Calculated results with some random noise added

Calculations on Si on As's site next to Si on As's site in cubic BAs [F-43m] with approximate HSE06 hybrid DFT yield a pair binding energy for $\mathrm{Si_{As}}^{-}$ + $\mathrm{Si_{As}}^{-}$ + h⁺ → ($\mathrm{Si_{As}}$–$\mathrm{Si_{As}}$)$^{-}$ (positive means attraction) of -0.09 eV.

With approximate HSE06 hybrid DFT, we obtain for the ($\mathrm{Y_{Zr}}$ + $\mathrm{N_{O}}$) complex in baddeleyite (ZrO$_{2}$) a pair binding energy for $\mathrm{N_{O}}^{-}$ + $\mathrm{Y_{Zr}}^{-}$ → ($\mathrm{N_{O}}$–$\mathrm{Y_{Zr}}$)$^{2-}$ (positive means attraction) of -1.01 eV.

Calculations on the ($\mathrm{Al_{Zn}}$ + $\mathrm{Al_{Zn}}$) complex in wurtzite ZnO with approximate HSE06 hybrid DFT yield a pair binding energy for $\mathrm{Al_{Zn}}^{+}$ + $\mathrm{Al_{Zn}}^{+}$ → ($\mathrm{Al_{Zn}}$–$\mathrm{Al_{Zn}}$)$^{2+}$ (positive means attraction) of -0.46 eV.

With approximate r2SCAN meta-GGA, we obtain for H migration by the interstitial mechanism in Ru [P63/mmc] (hcp) a [0 0 1] migration barrier of 0.39 eV.

Calculations on the ($\mathrm{Zr_{In}}$ + $\mathrm{Hf_{In}}$) complex in bixbyite In$_{2}$O$_{3}$ [Ia-3] with approximate HSE06 hybrid DFT yield a pair binding energy for neutral defects (positive means attraction) of -0.56 eV.

Calculations on the ($\mathrm{Ta_{Hf}}$ + $\mathrm{Si_{Hf}}$) complex in ferroelectric orthorhombic HfO$_{2}$ with approximate HSE06 hybrid DFT (remark: the host may rearrange around Si_Hf–Ta_Hf(+3)) yield a (3+/2+) CTL above the VBM of 0.57 eV.

Calculations on Ga on Al's site next to Mg on Al's site in α-Al2O3 [R-3c] with approximate HSE06 hybrid DFT (remark: some electrons of Ga_Al–Mg_Al(-3) may be the host's own; some electrons of Ga_Al(-2) may be the host's own) yield a pair binding energy for $\mathrm{Ga_{Al}}^{2-}$ + $\mathrm{Mg_{Al}}^{-}$ → ($\mathrm{Ga_{Al}}$–$\mathrm{Mg_{Al}}$)$^{3-}$ (positive means attraction) of -0.93 eV.

Calculations on C on B's site next to interstitial H in BN [F-43m] with approximate HSE06 hybrid DFT yield a pair binding energy for $\mathrm{C_{B}}^{+}$ + $\mathrm{H_{i}}^{-}$ → ($\mathrm{C_{B}}$–$\mathrm{H_{i}}$)$^{0}$ (positive means attraction) of 3.34 eV.

Calculations on the ($\mathrm{P_{Si}}$ + $\mathrm{P_{Si}}$) complex in alpha-quartz SiO$_{2}$ with approximate HSE06 hybrid DFT yield a pair binding energy for $\mathrm{P_{Si}}^{+}$ + $\mathrm{P_{Si}}^{+}$ → ($\mathrm{P_{Si}}$–$\mathrm{P_{Si}}$)$^{2+}$ (positive means attraction) of -1.22 eV.

With approximate HSE06 hybrid DFT, we obtain for the ($\mathrm{Ti_{Ga}}$ + $\mathrm{Hf_{Ga}}$) complex in β-Ga$_{2}$O$_{3}$ a pair binding energy for Fermi level at the host's own trapped hole's level (positive means attraction) of -0.29 eV.

With approximate HSE06 hybrid DFT, we obtain for a vacancy of O next to interstitial H in rutile TiO2 [P42/mnm] (remark: sensitive to the host's soft mode; the atom fills the vacancy) a pair binding energy for $\mathrm{Va_{O}}^{+}$ + $\mathrm{H_{i}}^{0}$ → ($\mathrm{Va_{O}}$–$\mathrm{H_{i}}$)$^{+}$ (positive means attraction) of 1.04 eV.

With approximate HSE06 hybrid DFT, we obtain for the ($\mathrm{Ge_{Si}}$ + $\mathrm{Au_{Si}}$) complex in diamond cubic Si a pair binding energy for Fermi level at the valence band maximum (positive means attraction) of -0.22 eV.

With approximate HSE06 hybrid DFT, we obtain for Si on Hf's site next to Sr on Hf's site in HfZrO4 [Pc] (an ordered alloy) (remark: the host may rearrange around Si_Hf–Sr_Hf(0)) a (0/2-) CTL above the VBM of 1.61 eV.

Calculations on the ($\mathrm{P_{Si}}$ + $\mathrm{P_{C}}$) complex in 4H-SiC [P6$_{3}$mc] with approximate HSE06 hybrid DFT yield a pair binding energy for $\mathrm{P_{C}}^{+}$ + $\mathrm{P_{Si}}^{+}$ + 2 e⁻ → ($\mathrm{P_{C}}$–$\mathrm{P_{Si}}$)$^{0}$ (positive means attraction) of 0.97 eV.

Calculations on the ($\mathrm{La_{Hf}}$ + $\mathrm{La_{Hf}}$) complex in zircon-type HfSiO$_{4}$ with approximate HSE06 hybrid DFT yield a (+/0) CTL above the VBM of 0.32 eV.

Calculations on Ti migration by the vacancy mechanism in Cu [Fm-3m] (fcc, on Cu's site, paired with a vacancy of Cu) with approximate r2SCAN meta-GGA yield a barrier to long-range migration in three dimensions of 0.99 eV.